Source of all values: a machine-learned model estimating the named method's output, not calculations or measurements. Some random noise has been added.

The short answer is that the ML-estimated r2SCAN meta-GGA segregation energy for the Be_Ge substitutional defect at the interface of Ge(111) with an overlayer of TiCu2Al (remark: an idealized interface) is -1.0 eV.
This section concerns Se occupying one Si site placed at the Mo3Ge-on-Si(110) interface (remark: an idealized interface), whose segregation energy (final minus initial energy as the dopant leaves the semiconductor interior for the best interface site) in ML-estimated r2SCAN meta-GGA is -2.20 eV.
With ML-estimated r2SCAN meta-GGA, the bulk-to-interface transfer energy (dopant energy at the best interface site minus that in the semiconductor) for Te on the Si sublattice at the interface of K on Si(001) (remark: an idealized interface) is -2.54 eV.
In this work, the binding energy (positive if they attract) (between neutral defects) for palladium at a substitutional site neighboring copper at a substitutional site (Pd(Ge)–Cu(Ge)) in diamond-cubic Ge at the ML-estimated HSE06 hybrid DFT level is about 0.2 eV.
The segregation energy per dopant atom that ML-estimated r2SCAN meta-GGA assigns to a single As atom replacing Si at the interface that Si(110) forms with Cu (remark: an idealized interface) is about -0.20 eV.
[ML-estimated HSE06 hybrid DFT] The association energy for neutral defects (> 0 is attractive) for In at the Si position next to Re at the Ge position in zinc-blende SiGe (alloy with ordered site occupancy) is about 0.3 eV.
